a bcc Ta(110) contact on orthorhombic Ag₂BaSnSe₄(100) was studied in ML-r²SCAN+rVV10 with HSE06 band edges (remark: this method failed a lab check), where its electron barrier equals 0.84 eV.
P4/mmm FePt(001) on P-4m2 HgCdTe2(001) [zincblende (100)] was studied in ML-r²SCAN+rVV10 with HSE06 band edges (remark: this method failed a lab check), where its electron barrier equals -0.29 eV.